Surrogate-model predictions

| Crystal | Method | Remark | Work of separation [J/m²] |
|---|---|---|---|
| In(001)/BaI<sub>2</sub>(100) | ML-r²SCAN+rVV10 | this method failed a lab check: work of separation | 0.23 |
| Cmcm CrB(010) on Pbca ZnSb(010) | ML-r²SCAN+rVV10 | this method failed a lab check: work of separation | 2.54 |
| P42/mnm MoO2(100) on Pnma LaRhO3(110) | ML-r²SCAN+rVV10 | this method failed a lab check: work of separation | 1.28 |
| P63/mmc AlTi4N3(0001) on Immm RbO(011) | ML-r²SCAN+rVV10 | this method failed a lab check: work of separation | 0.62 |
| YMg(110)/Ti<sub>3</sub>AlC(100) | ML-r²SCAN+rVV10 | - | 2.4 |
| ThN(100)/La<sub>2</sub>Hf<sub>2</sub>O<sub>7</sub>(110) | ML-r²SCAN+rVV10 | this method failed a lab check: work of separation | 1.55 |
| P63/mmc Re(10-11) on P-43m Cu3NbSe4(100) | ML-r²SCAN+rVV10 | this method failed a lab check: work of separation | 2.13 |
| YbPd(110)/ZrNi<sub>3</sub>(10-10) | ML-r²SCAN+rVV10 | - | 3 |
| CdP<sub>2</sub>(110)/NaNO<sub>3</sub>(10-11) | ML-r²SCAN+rVV10 | - | 0.56 |
| V<sub>3</sub>B<sub>2</sub>(201)/ZnSnAs<sub>2</sub>(110) | ML-r²SCAN+rVV10 | this method failed a lab check: work of separation | 2.46 |
| SmRh(111)/monoclinic MoO<sub>2</sub>(010) | ML-r²SCAN+rVV10 | - | 2.57 |
| Zr<sub>3</sub>Te(110)/Li<sub>2</sub>O(111) | ML-r²SCAN+rVV10 | this method failed a lab check: work of separation | 1.44 |
| WSi<sub>2</sub>(001)/SnF<sub>4</sub>(001) | ML-r²SCAN+rVV10 | this method failed a lab check: work of separation | 1.45 |
| TiAl(101)–BiOCl(001) interface | ML-r²SCAN+rVV10 | this method failed a lab check: a work of adhesion's change between two substrates | 0.57 |
| Ni(111)/MgV<sub>2</sub>O<sub>6</sub>(001) | ML-r²SCAN+rVV10 | this method failed a lab check: work of separation | 1.33 |
| Al(100)/Ir<sub>3</sub>Ge<sub>7</sub>(110) | ML-r²SCAN+rVV10 | - | 2.36 |